Estimated by a model fitted to DFT

Q: What does estimated HSE06 give for a complex of the Mo-on-Ga substitution and one Ga atom in place of a host O atom at nearest-neighbour separation in β-Ga2O3?
A: The binding energy (positive if they attract) (Ga_O(+1) + Mo_Ga(+1) → Ga_O–Mo_Ga(+2)) is 0.83 eV.

Task: estimate the ML-estimated HSE06 result for Ba replacing a Hf atom paired with a Mn interstitial in monoclinic HfO2 (space group P21/c).
Answer: fixed-charge binding energy for Ba_Hf(-2) + Mn_i(+2) → Ba_Hf–Mn_i(0) 1.48 eV

Q: What does surrogate HSE06 give for Te on O's site next to interstitial F in rock-salt MgO?
A: The defect-pair binding energy for Te_O(+1) + F_i(-1) → Te_O–F_i(0) is 1.35 eV.

Q: What does ML-estimated HSE06 give for substitutional Al on the C sublattice paired with As substituting for Si in 4H-SiC?
A: The binding energy at E_F = mid-gap is 1.18 eV.

Task: estimate the surrogate HSE06 result for Si replacing a Zr atom beside a Ca_Zr substitution in Hf0.5Zr0.5O2 in hafnia's polar orthorhombic form, with Hf and Zr in alternate (001) planes.
Answer: binding energy (positive if they attract) (Ca_Zr(-2) + Si_Zr(0) → Ca_Zr–Si_Zr(-2)) 0.52 eV

Q: What does ML-estimated HSE06 give for a complex of magnesium incorporated on the tin sublattice and a vanadium interstitial in rutile tin dioxide (space group P42/mnm)?
A: The binding energy Eb for (Mg_Sn-vanadium_i)[+1] from Mg_Sn[−2] + vanadium_i[+3] (positive = bound) is 3.7 eV.

Q: What does ML-estimated HSE06 give for N occupying one O site next to one Sc atom in place of a host Zn atom in wurtzite ZnO?
A: The Fermi-level-dependent binding energy at mid-gap is 0.63 eV.

Task: estimate the ML-HSE06 result for substitutional B on the Al site immediately neighbouring a single O vacancy in α-Al2O3.
Answer: complex binding energy, B_Al(0) + v_O(+1) → B_Al–v_O(+1) 0.8 eV

Task: estimate the surrogate HSE06 result for the Li_Be-V_Be complex in wurtzite BeO.
Answer: pair binding energy for a Fermi level at the conduction band's bottom -1.16 eV

Q: What does ML-HSE06 give for Sc on Zn's site next to Si on In's site in InGaZnO4 (space group P2/m) (an ordered alloy)?
A: The complex binding energy for total charge +2 is -0.11 eV.

Q: What does ML-HSE give for La on Zr's site next to interstitial vanadium (V, which isn't a vacancy) in monoclinic ZrO2 (space group P21/c)?
A: The binding energy (energy released on pairing) for La_Zr¹⁻ + vanadium_i³⁺ ⇌ (La_Zr–vanadium_i)²⁺ is 0.86 eV.

Q: What does surrogate HSE06 give for a complex of the C_P substitutional defect and a single Si atom replacing Ga at nearest-neighbour separation in zinc-blende GaP (space group F-43m)?
A: The binding energy of the neutral pair is 2.85 eV.

Q: What does estimated HSE06 give for a single N interstitial and C occupying one N site on neighbouring sites in wurtzite AlN (space group P63mc)?
A: The pair binding energy (C_N(-1) + N_i(0) → C_N–N_i(-1)) is 0.85 eV.

Task: estimate the estimated HSE06 result for F on O's site next to Mg on Si's site in sinoite (Si2N2O).
Answer: binding energy (positive if they attract) (F_O(+1) + Mg_Si(-1) → F_O–Mg_Si(0)) 2.23 eV

Q: What does ML-predicted HSE06 give for K on Ti's site next to Zn on Ti's site in rutile TiO2 (space group P42/mnm)?
A: The Fermi-level-dependent binding energy at the host's own trapped hole's level is 0.92 eV.

Task: estimate the estimated HSE06 result for a vacancy of O next to interstitial K in alpha-quartz SiO2 (space group P3221).
Answer: complex binding energy, v_O(0) + K_i(0) → v_O–K_i(0) 1.57 eV

Q: What does ML-HSE06 give for an oxygen interstitial beside tantalum on the gallium site in ZB GaAs?
A: The binding energy of the pair in charge state 0 is 0.35 eV.

Task: estimate the ML-predicted HSE06 result for interstitial Li and the O monovacancy side by side in rutile GeO2.
Answer: complex binding energy with E_F at the valence band's top -0.53 eV

Q: What does estimated HSE06 give for the As_S-V_S complex in bulk 2H-MoS2?
A: The binding energy of the complex formed via As_S(-1) + v_S(-1) → As_S–v_S(-2) is -0.04 eV.

Task: estimate the surrogate HSE06 result for a vacancy left by a missing C atom with the K interstitial as its nearest neighbour in diamond.
Answer: binding energy of the neutral pair 7.76 eV

Task: estimate the ML-estimated HSE06 result for the nearest-neighbour configuration of Zr substituting for Si and Ge occupying one Si site in β-Si3N4.
Answer: binding energy with pair and constituents neutral -0.05 eV

Q: What does surrogate HSE06 give for the nearest-neighbour configuration of an interstitial H atom and the Y_Ca substitutional defect in fluorite CaF2?
A: The binding energy (positive if they attract) (between neutral defects) is 4.22 eV.

Q: What does ML-estimated HSE06 give for B in place of one Si atom next to substitutional Co on the Si sublattice in SiGe, ordered as zinc blende (the real alloy is random)?
A: The charge-conserving binding energy for B_Si(-1) + Co_Si(+1) → B_Si–Co_Si(0) is 0.27 eV.

Q: What does ML-predicted HSE06 give for O on the Si site paired with Zn at a Si site in silicon?
A: The binding energy (attraction positive) for O_Si(0) + Zn_Si(-1) → O_Si–Zn_Si(-1) is 2.27 eV.

Q: What does ML-estimated HSE06 give for B on the Ga sublattice adjacent to an extra Co atom between lattice sites in In0.5Ga0.5As, with In and Ga in alternate (001) planes (the real alloy is mostly random)?
A: The charge-conserving binding energy for B_Ga(0) + Co_i(+1) → B_Ga–Co_i(+1) is 0.11 eV.

Task: estimate the ML-estimated HSE06 result for substitutional Be on the B sublattice next to O at an As site in c-BAs.
Answer: neutral binding energy 2.44 eV

Task: estimate the ML-HSE06 result for one Ga atom in place of a host Ge atom directly beside Ag at a site normally held by Ge in germanium.
Answer: complex binding energy, Ag_Ge(0) + Ga_Ge(-1) + h⁺ → Ag_Ge–Ga_Ge(0) 0.55 eV

Task: estimate the surrogate HSE06 result for a nearest-neighbor pair of Zn replacing a Ga atom and a Nb_Ga substitution in zinc-blende GaSb.
Answer: pair binding energy for a Fermi level at mid-gap 0 eV

Task: estimate the ML-predicted HSE06 result for a single N interstitial and one As atom in place of a host O atom on neighbouring sites in rhombohedral perovskite LaAlO3.
Answer: complex binding energy for total charge +4 1.39 eV

Task: estimate the estimated HSE06 result for the Be-on-Zn substitution immediately neighbouring an interstitial N atom in zinc-blende ZnS (space group F-43m).
Answer: defect-pair binding energy for Be_Zn(0) + N_i(-1) → Be_Zn–N_i(-1) 0.53 eV

Task: estimate the ML-estimated HSE06 result for C in place of one O atom paired with a Mn_i interstitial in litharge-type SnO.
Answer: charge-neutral pair binding energy 0.88 eV

Task: estimate the ML-estimated HSE06 result for a Ge_B substitution next to Nb in place of one B atom in hexagonal BN.
Answer: binding energy of the +3 complex -1.47 eV